Rough figures, taken from calculations and perturbed at random

monoclinic HfO2, F_O-Si_Hf pair by approximate HSE06 => binding energy (positive if they attract) (Fermi level at the host's own trapped hole's level) -0.04 eV